Surrogate-model predictions for real and hypothetical materials

crystalline IrZn/ZrO$_{2}$ by ML-r²SCAN (remark: a learned potential made the glass; this method failed a lab check) => effective work function 4.48 eV